Estimates, from a fitted model

For each compound: ML-estimated fundamental band gap [electron-volts]; ML-estimated thermal conductivity [W m⁻¹ K⁻¹]; ML-estimated volume per atom [Å³]; ML-estimated highest zone-center phonon frequency [cm⁻¹]
Na2Zn3SiP4 is 1.87, 2.92, 19.4, 452
CdHF is 3.74, 7.2, 12.7, 1323
TaAg3S4 is 2.61, 0.99, 25, 405
Mn2Re2O9 is 2.55, 2.43, 14.0, 954
Li3TaS4 is 3.29, 2.26, 21, 488
Li0.485Ag0.015GePb1.75S4 is 2.01, 0.66, 24, 473
As4Pb9O15 is 2.76, 1.42, 18.0, 704
rubidium metatitanate is 4.28, 1.51, 18.7, 795
Cu2.214Zn0.935Sn1.019Se3.8S0.2 is 1.01, 2.66, 23, 284
Al0.58Ga1.42O3 is 5.50, 9.8, 9.9, 794
PbS0.66Se0.34 is 0.33, 1.40, 27, 76.6
In0.9Ga0.1N is 1.12, 32.3, 15.0, 631
Cu3AgS2 is 1.40, 0.54, 16.6, 318
K1.2Cs0.8PtCl4 is 2.16, 0.83, 32, 336
Pb0.5Be0.5S is 2.19, 1.47, 20, 621
Sm3Mg4InGa6S19 is 2.88, 1.16, 22, 418